Source of all values: a machine-learned model estimating the named method's output, not calculations or measurements. Some random noise has been added.

Note on the (F_i + P_Ge) complex in zinc-blende SiGe (ordered alloy): binding energy Eb for neutral pair from neutral constituents (positive = bound) with ML-predicted HSE06 is about 1.50 eV.
At the ML-predicted HSE06 level, the binding energy of the complex (> 0 is attractive) for neutral defects for Ga on Si's site next to interstitial O in zinc-blende SiGe (F-43m, an ordered alloy) is about 0.68 eV.
The table lists the ML-predicted HSE06 binding energy (neutral pair from neutral constituents, isolated defects minus complex) for the In_Si–Ru_Si complex in diamond cubic Si (Fd3̄m, #227) as 0.25 eV.
With ML-predicted HSE06, the pairing energy (neutral pair from neutral constituents, energy released on pairing) for In on Si's site next to interstitial Au in diamond cubic Si (Fd-3m) is 1.1 eV.
Within ML-predicted HSE06, the stepwise interstitial binding energy for the O interstitial attached to a dopant-vacancy complex of composition Bi3V in diamond cubic silicon (Fd-3m) (remark: all defects neutral) comes to 1.53 eV.
The ML-predicted HSE06 binding energy (positive if they attract) (between neutral defects) for a defect pair of a Pt interstitial and a Li interstitial in zinc-blende Si0.5Ge0.5 (#216, alloy with ordered site occupancy) is about 0.9 eV.
The association energy (positive = bound) for neutral pair from neutral constituents that ML-predicted HSE06 assigns to a vacancy of Ge next to interstitial Ta in zinc-blende SiGe (F-43m, an ordered alloy) is 2.5 eV.
Checked the ML-predicted HSE06 interstitial trapping energy (energy before capture minus energy after, neutral charge states throughout) for the complex formed when an interstitial Hf atom joins a vacancy whose nearest neighbours include one S in diamond-cubic Ge (Fd-3m) and got about 3.6 eV.
With exchange and correlation described by ML-predicted HSE06, the E_bind (positive if bound) for neutral pair from neutral constituents for interstitial Cu next to interstitial Fe in diamond-cubic Ge (Fd-3m) is about 0.8 eV.
The ML-predicted HSE06 value of the interstitial binding energy (relative to the existing neutral cluster and a distant neutral interstitial, positive if bound) for the vacancy-dopant cluster CV in silicon with a single W interstitial attached is about 4.1 eV.
Note that the ML-predicted HSE06 association energy (positive if bound) for neutral defects for a defect pair of a copper dopant on a silicon site and the niobium interstitial (Cu_Si–Nb_i) in zinc-blende SiGe (No. 216, alloy with ordered site occupancy) is 2.39 eV.
